Estimated by a model fitted to DFT

compound; space group; system; functional; binding energy (positive if they attract) (Ti_Hf(0) + Fe_i(+1) → Ti_Hf–Fe_i(+1)) [eV]
polar orthorhombic hafnium(IV) oxide; Pca21; pair made of a substitutional Ti impurity at the Hf site and the Fe interstitial; estimated HSE06 hybrid DFT; 0.37